Surrogate-model predictions

Task: estimate the ML-estimated r2SCAN result for B_i diffusion in tetragonal ZrO2 (space group P4_2/nmc) (singly negative).
Answer: migration barrier 1.51 eV

Q: What does surrogate r2SCAN give for Mo migration by the interstitial mechanism in SiC (space group P63mc) (4H, charge +2)?
A: The migration barrier is 3.12 eV.